Rough figures, taken from calculations and perturbed at random

A nearest-neighbor pair of an extra, interstitial O atom and F replacing an O atom in HfO2 [Pca21] was studied in approximate HSE06 (remark: the host may rearrange around F_O–O_i(+2)), where its energy released by the reaction F_O(+1) + O_i(+1) → F_O–O_i(+2) equals 0.14 eV.